Approximate values from a learned model for real and hypothetical materials (not calculations):

We ran ML-r2SCAN meta-GGA on BaGa2SiTe6 [P1, No. 1] and found that its lattice contribution to the thermal conductivity at 300 K (directional average, single isotope per element, r2SCAN + BTE) is 0.52 W/m-K. We ran ML-r2SCAN+rVV10 on CuCdBeGaTe4 [I-4] (temperature: 300) and found that its lattice contribution to the thermal conductivity at 300 K (directional average, single isotope per element, r2SCAN + BTE) is 7.4 W/m-K. When Sb3TeAsPbO9 [P-1, No. 2] (calculated at 300 K) is calculated with ML-r2SCAN meta-GGA, the lattice thermal conductivity κl in the absence of isotopic disorder is 1.00 W/m-K. When Na3Ag3P2 [R-3m, No. 166] (temperature: 300) is calculated with ML-r2SCAN+rVV10, the lattice contribution to the thermal conductivity at 300 K (directional average, single isotope per element, r2SCAN + BTE) is 1.22 W/m-K. We ran ML-r2SCAN+rVV10 on AgMg2InS4 [I-42m] (at 300 K) and found that its lattice thermal conductivity κl in the absence of isotopic disorder is 2.92 W/m-K. When LiBaScSe3 [Cmcm] is calculated with ML-r2SCAN+rVV10, the lattice contribution to the thermal conductivity at 300 K (directional average, single isotope per element, r2SCAN + BTE) is 2.66 W/m-K. When K2TlPaF8 [I-4m2, No. 119] (calculated at 300 K) is calculated with ML-r2SCAN meta-GGA, the lattice thermal conductivity κl in the absence of isotopic disorder is 0.83 W/m-K. We ran ML-r2SCAN+U on K3ScO3 [C2/m, No. 12] (calculated at 300 K) and found that its lattice thermal conductivity κl in the absence of isotopic disorder is 1.72 W/m-K. When Mg4ThN4 [P2/c, No. 13] (temperature: 300) is calculated with ML-r2SCAN meta-GGA, the lattice contribution to the thermal conductivity at 300 K (directional average, single isotope per element, r2SCAN + BTE) is 3.5 W/m-K. We ran ML-r2SCAN meta-GGA on BePt4S5 [Pmm2, No. 25] (calculated at 300 K) and found that its lattice thermal conductivity κl in the absence of isotopic disorder is 41 W/m-K. We ran ML-r2SCAN meta-GGA on SrMg(CO3)2 [R-3] (at 300 K) and found that its lattice thermal conductivity κl in the absence of isotopic disorder is 2.65 W/m-K. When CaYAlSiO6 [Pc] (temperature: 300) is calculated with ML-r2SCAN meta-GGA, the lattice contribution to the thermal conductivity at 300 K (directional average, single isotope per element, r2SCAN + BTE) is 7.3 W/m-K. When C5H8CuO5 [P21/c, No. 14] (temperature: 300) is calculated with ML-r2SCAN meta-GGA, the lattice contribution to the thermal conductivity at 300 K (directional average, single isotope per element, r2SCAN + BTE) is 1.55 W/m-K. We ran ML-r2SCAN+U on NbVNiO5 [P21/m, No. 11] (calculated at 300 K) and found that its lattice thermal conductivity κl in the absence of isotopic disorder is 7.4 W/m-K. When KCu2TaS4 [Cmcm, No. 63] (temperature: 300) is calculated with ML-r2SCAN+rVV10, the lattice contribution to the thermal conductivity at 300 K (directional average, single isotope per element, r2SCAN + BTE) is 0.91 W/m-K. We ran ML-r2SCAN+rVV10 on CsRb2NbTe4 [Pnma] (temperature: 300) and found that its lattice contribution to the thermal conductivity at 300 K (directional average, single isotope per element, r2SCAN + BTE) is 0.240 W/m-K.